Estimates, from a fitted model

For each compound: ML-estimated band-gap energy [eV]; ML-estimated bulk modulus B [GPa]
FeGa2.5Al0.5: 0.35 102
Br16 I2 Rb6 Sn3: 2.21 12.4
Cu0.92Co0.08AlBr4: 4.03 16.2
Cs2MoO2.41N3.59: 3.10 22.6
Ga0.5Sb1.5Te0.3: 0.49 42.1
Tl1.9K0.1CdGeTe4: 0.78 21.0
ordered Zn0.125Cd0.875Se: 1.79 54
Ca2 O6 Sr1 W1: 3.61 124
Ba1 O6 Pt1 Te1: 2.55 93
Au1 F9 O1 Sb1: 2.47 15.1
Br4.2Cl1.8Pb4Se: 2.60 26.1
Ga0.71As0.8In0.29Sb0.2: 0.74 66
Ir0.66Fe10.34Si19: 0.50 178
Cd1 Li2 Se4 Si1: 2.82 42.8
Al1 I3 Rb1: 3.41 11.4
LaHf2Br2N3: 2.90 62
Ba1 F8 Sn2: 4.84 39.6
Cd1.13Nb0.0009Se0.8691: 1.07 45.3
Al1 Cr1 La3 O7: 2.46 127
BaFCl0.18Br0.82: 6.91 43.6
OsSi1.92P0.08: 0.87 221
Cr2 Ga1 H1 Se7 Zn2: 1.46 50
Ga0.8Al0.2I3O9: 4.03 37.4
Cr2 Ge6 S21 Se3 Sr9: 1.80 45.3
K4Ga4Si19: 1.15 69
Cd1 Se4 Sm2: 1.82 61
CsLaZnSe3: 2.82 22.4
Ba1 Co2 Mn2 O8 (I41/acd): 1.17 104
CsZnSbSe3: 1.86 18.3
As2 K3 Nd1: 0.93 24.2
Pr2Ge2O7: 4.73 126
Au1 Ga4 Te3: 0.84 42.7